Surrogate-model predictions

Crystal	Symmetry	System	Method	Remark	Result
ZnTe	F-43m	N on Te's site next to W on Zn's site	estimated HSE06	shallow levels aren't counted	acceptor level (0/−) above E_v 1.33 eV
α-Al2O3	R-3c	Cd on Al's site next to N on O's site	ML-estimated HSE06	shallow levels aren't counted	double acceptor level (−/2−) above E_v 3.84 eV
h-BN	-	Lu–C complex (Lu_B–C_B)	ML-HSE06	shallow levels aren't counted	donor level (+/0) above E_v 3.76 eV
wurtzite GaN	P6₃mc	F–Cu complex (Fᵢ–Cu_Ga)	estimated HSE06	shallow levels aren't counted	triple acceptor level (2−/3−) above E_v 2.47 eV
hexagonal La₂O₃	P3̄m1	F–C complex (F_O–C_O)	ML-estimated HSE06	shallow levels aren't counted	transition level (7+/5+) above E_v 2.33 eV
wurtzite AlN	P63mc	O on N's site next to interstitial Na	ML-HSE06	shallow levels aren't counted	transition level (2+/0) above E_v 4.11 eV
4H-SiC	-	F–As complex (F_C–As_C)	ML-estimated HSE06	shallow levels aren't counted	transition level (4+/2+) above E_v 0.28 eV
bixbyite In₂O₃	-	Ni–Sn complex (Niᵢ–Sn_In)	surrogate HSE06	shallow levels aren't counted	triple donor level (3+/2+) above E_v 1.68 eV
wurtzite ZnO	P63mc	In on Zn's site next to Nb on Zn's site	estimated HSE06	shallow levels aren't counted	transition level (4+/3+) above E_v 1.1 eV
m-ZrO₂	-	N–K complex (Nᵢ–Kᵢ)	ML-predicted HSE06	shallow levels aren't counted	acceptor level (0/−) above E_v 3.4 eV
tetragonal TiSrO₃	-	Lu–Cu complex (Lu_Ti–Cu_Ti)	ML-HSE06	shallow levels aren't counted	triple acceptor level (2−/3−) above E_v 1.52 eV
beta-Ga2O3	C2/m	interstitial N next to interstitial O	surrogate HSE06	shallow levels aren't counted	acceptor level (0/−) above E_v 2.66 eV